Estimates from a network trained on simulations for possibly hypothetical materials (not simulated directly).

Calculations on HfSi$_{2}$ on a Ge (110) substrate with ML-r²SCAN with HSE06 band edges (remark: this method failed a lab check) yield an electron barrier height of 0.52 eV.
With ML-r²SCAN with HSE06 band edges, we obtain for Sc5Si3 on SiGe(110) (remark: this method failed a lab check) an electron barrier height of 0.48 eV.
Calculations on RhAs on an AlP (001) substrate with ML-r²SCAN with HSE06 band edges (remark: this method failed a lab check) yield an electron barrier height of 0.84 eV.
Calculations on ErGa$_{2}$ on an AlGaN$_{2}$ (0001) substrate with ML-r²SCAN with HSE06 band edges (remark: this method failed a lab check; 4f levels left out) yield an electron barrier height of 1.50 eV.
With ML-r²SCAN with HSE06 band edges, we obtain for NbSn$_{2}$ on an AlN (10-10) substrate (remark: this method failed a lab check) an electron barrier height of 2.39 eV.
With ML-r²SCAN with HSE06 band edges, we obtain for WIr$_{3}$ on a GaP (100) substrate (remark: this method failed a lab check) an electron barrier height of 1.11 eV.
With ML-r²SCAN with HSE06 band edges, we obtain for YRh$_{2}$ on a GaN (0001) substrate (remark: this method failed a lab check) an electron barrier height of 1.25 eV.
With ML-r²SCAN with HSE06 band edges, we obtain for Ir on CdS(000-1) (remark: this method failed a lab check) an electron barrier height of 0.33 eV.
Calculations on Zr$_{2}$Si on a 4H-SiC (0001) substrate with ML-r²SCAN with HSE06 band edges (remark: this method failed a lab check) yield an electron barrier height of 1.18 eV.
With ML-r²SCAN with HSE06 band edges, we obtain for Nb3Ga on β-Ga2O3(100) (remark: this method failed a lab check) an electron barrier height of 0.32 eV.
Calculations on VRh on a 4H-SiC (000-1) substrate with ML-r²SCAN with HSE06 band edges (remark: this method failed a lab check) yield an electron barrier height of 1.18 eV.
With ML-r²SCAN with HSE06 band edges, we obtain for TaC on InGaAs2(110) (remark: this method failed a lab check) an electron barrier height of -0.27 eV.
With ML-r²SCAN with HSE06 band edges, we obtain for IrSi on a 6H-SiC (000-1) substrate (remark: this method failed a lab check) an electron barrier height of 1.35 eV.
Calculations on LaRh$_{3}$ on a diamond (110) substrate with ML-r²SCAN with HSE06 band edges (remark: this method failed a lab check) yield an electron barrier height of 4.06 eV.
With ML-r²SCAN with HSE06 band edges, we obtain for Ti$_{2}$N on an AlGaN$_{2}$ (000-1) substrate (remark: this method failed a lab check) an electron barrier height of 1.65 eV.
With ML-r²SCAN with HSE06 band edges, we obtain for RuZn$_{3}$ on a diamond (111) substrate (remark: this method failed a lab check) an electron barrier height of 4.39 eV.